At room temperature the ML-estimated Poisson's ratio of CrCoPt is approximately 0.28. The material of interest, PrV8Cr, has an ML-estimated θ_D of 270 K.